Task: estimate the ML-r2SCAN+rVV10 with HSE06 band edges result for the sinoite-type Si2N2O(110)–Sn(100) interface.
Answer: Schottky barrier height for electrons 4.2 eV

Q: What does ML-r2SCAN+rVV10 with HSE06 band edges give for the calcite-type MgCO3(10−14)–Na(110) interface?
A: The Schottky barrier height for electrons is 1.3 eV.